formula & symmetry & functional & interband ε$_{2}$ at 1 eV \\
\hline
DyCu7Al5 & Imm2 & ML-DFT (r2SCAN) & 43.6 \\
V$_{2}$Co$_{3}$S$_{2}$ & R$\bar{3}$m, no. 166 & ML-DFT (r2SCAN) & 30.0 \\
Sn$_{2}$AlCu & Cmmm, no. 65 & ML-DFT (r2SCAN) & 58 \\
Zr2SiO & P63/mmc & ML-DFT (r2SCAN) & 31.9 \\
Y6PtAl2 & P-62m & ML-DFT (r2SCAN) & 29.0 \\
TiRuRhZn & P4mm & ML-DFT (r2SCAN) & 19.7 \\
CrRe$_{4}$Ta$_{5}$ & R$\bar{3}$, no. 148 & ML-DFT (r2SCAN) & 30.2 \\
Cs$_{5}$Ge$_{4}$Ir$_{3}$Pd$_{2}$ & Pca2$_{1}$, no. 29 & ML-DFT (r2SCAN) & 9.1 \\
Y6IrC4 & Cmcm & ML-DFT (r2SCAN) & 15.5 \\
B$_{2}$Pd$_{9}$Zn & P4/mmm, no. 123 & ML-DFT (r2SCAN) & 35.5 \\
PtMgW & Imm2, no. 44 & ML-DFT (r2SCAN) & 27.2 \\
Sc2HgAs & Amm2 & ML-DFT (r2SCAN) & 18.3 \\
PdNi$_{3}$ & Pmm2, no. 25 & ML-DFT (r2SCAN) & 38.8 \\
La6GeAs2Te3 & C2/m & ML-DFT (r2SCAN) & 1.74 \\
Cu$_{9}$ZrSc$_{2}$ & R$\bar{3}$m, no. 166 & ML-DFT (r2SCAN) & 39.4 \\
WCu$_{2}$Ta$_{5}$ & Pbam, no. 55 & ML-DFT (r2SCAN) & 47.1 \\
Sr$_{4}$Ca$_{2}$Ag$_{3}$As$_{12}$Pd$_{9}$ & P4/mbm, no. 127 & ML-DFT (r2SCAN) & 26.6 \\
GaInBa & P$\bar{6}$m2, no. 187 & ML-DFT (r2SCAN) & 24.2 \\
Ru$_{2}$Ag$_{3}$Cr$_{4}$AlTi$_{6}$ & P3m1, no. 156 & ML-DFT (r2SCAN) & 40.3 \\
Ge$_{2}$Ga & C2/c, no. 15 & ML-DFT (r2SCAN) & 6.1 \\
ZnNi$_{2}$P$_{2}$ & P$\bar{3}$m1, no. 164 & ML-DFT (r2SCAN) & 20.4 \\
Y2Zr3Si4 & P41212 & ML-DFT (r2SCAN) & 26.2 \\
Pd$_{2}$Sc$_{3}$Te & P6$_{3}$22, no. 182 & ML-r²SCAN+rVV10 & 30.2 \\
In$_{5}$Cu & I4/mcm, no. 140 & ML-DFT (r2SCAN) & 86 \\
Pb$_{6}$Co$_{6}$Yb & P6/mmm, no. 191 & ML-DFT (r2SCAN) & 37.5 \\
Ti2CuGa2 & C2/m & ML-DFT (r2SCAN) & 36.1 \\
Zn$_{3}$Sc$_{2}$Si$_{2}$ & C2/m, no. 12 & ML-DFT (r2SCAN) & 31.3 \\
Ga$_{3}$In$_{5}$Mn$_{2}$Na$_{5}$ & P$\bar{6}$m2, no. 187 & ML-DFT (r2SCAN) & 32.8 \\
Pd$_{2}$NiZn$_{3}$V$_{6}$ & P2$_{1}$/c, no. 14 & ML-DFT (r2SCAN) & 42.1 \\
Pt$_{7}$Mg$_{4}$Ge$_{6}$ & R$\bar{3}$, no. 148 & ML-DFT (r2SCAN) & 30.1 \\
Tm$_{3}$NiB$_{12}$Rh$_{3}$ & R3m, no. 160 & ML-DFT (r2SCAN) & 24.9 \\
Fe$_{2}$MnHf & P4/mmm, no. 123 & ML-DFT (r2SCAN) & 30.8 \\